Machine-learning estimates, not calculations

BN (F-43m), Hf on B's site next to a vacancy of B
functional: ML-estimated HSE06 hybrid DFT
binding energy (positive if they attract) (Hf_B(+1) + v_B(0) → Hf_B–v_B(+1)): 1.83 eV